# Predictions of a model fitted to DFT for known or invented materials (not first-principles results)

Y2UTl2CoSbTe7 (P21/c, #14) was studied in ML-r2SCAN+rVV10, where its mh* equals 1.2 m₀.